formula	symmetry	functional	mean electron effective mass [electron masses]
NaTe2O5(AsO4)	P212121	ML-DFT (r2SCAN)	0.6
Cs₂SiB₄S₉	C2	ML-r²SCAN+rVV10	1.5
CuH₁₂C₁₃N₉Cl₁₃	P3	ML-r²SCAN+rVV10	22
Rb₃SbO₄	I4̄2m	ML-r²SCAN+rVV10	0.5
CsSr₃Cl₇	C2/m	ML-r²SCAN+rVV10	0.5
RbNaReH9	P-31m	ML-DFT (r2SCAN)	2.0
MgMn₂MoO₆	R3c	ML-r²SCAN+U	2.6
C6H8ClNGa	P21/c	ML-r²SCAN+rVV10	7
RbMgAs	P4/nmm	ML-r²SCAN+rVV10	0.20
FrAsTeO6	P312	ML-DFT (r2SCAN)	0.5
C10H10N2O8S2Zn	P-1	ML-r²SCAN+rVV10	7
ZnScCrO4	Imma	ML-r²SCAN+U	1.0
Pu(HCO2)3	P2/m	ML-r²SCAN+U	15
Ba3Al2TiO8	Ama2	ML-r²SCAN+U	4
B12H23NO6	P1	ML-r²SCAN+rVV10	3
Ac₂La₂MnHg₆S₁₀	P1̄	ML-DFT (r2SCAN)	0.6
RbAgCdTe₂	Cmme	ML-r²SCAN+rVV10	0.3
Li₃AlS₂	P3m1	ML-DFT (r2SCAN)	0.5
TiF₂	P1̄	ML-r²SCAN+rVV10	7
Fr₂AsCl₅	I4mm	ML-r²SCAN+rVV10	1.2
AgIn₂S₃Cl	R3̄m	ML-r²SCAN+rVV10	0.21
K₂CeGeS₄	P2/m	ML-r²SCAN+rVV10	23
AlCrV₂O₆	R3	ML-r²SCAN+U	9
CaSe₃	Pc	ML-r²SCAN+rVV10	0.5
MgGaF₅	C2/c	ML-r²SCAN+rVV10, without spin-orbit coupling, over all directions	0.6
Cs₂LiBiCl₃F₃	P1̄	ML-r²SCAN+rVV10	1.9
AgBTeSe	I2₁2₁2₁	ML-r²SCAN+rVV10	0.3
Sn₁₃Te₁₀S₃	R3	ML-r²SCAN+rVV10	0.3
Ni2HfO4	P21/c	ML-r²SCAN+U	6
PbHo₂S₄	C2	ML-r²SCAN+rVV10	0.8
KAl7Si2F30	C2/c	ML-DFT (r2SCAN)	0.6
Cs₃NbSe₄	I4̄3m	ML-r²SCAN+rVV10	1.3